# Learned estimates of DFT results for known or invented materials (not first-principles results)

With ML-r2SCAN+rVV10 with HSE06 band edges, we obtain for the palladium diselenide (001)/cubic zinc sulfide (100) interface a VBO (film relative to the substrate) of 0.57 eV.
With ML-DFT-r2SCAN, we obtain for RhSc6 (space group Cmmm) an estimated electronic band gap of 0.00 eV.